These calculated values have been blurred a little, so none is exact

{"compound": "4H-SiC", "space_group": "P63mc", "system": "P on C's site next to P on Si's site", "method": "approximate HSE06 hybrid DFT", "transition level ε(0/2+) measured from the VBM [eV]": 2.16}